Within ML-DFT-r2SCAN, Y4BiTe3 (space group P63/mmc, #194) is found to have a solar absorptance of an opaque sample of 53.1 %.

TlSnTe2 (space group R-3m) was studied in ML-r2SCAN+rVV10, where its solar absorptance of an opaque sample equals 47.6 %.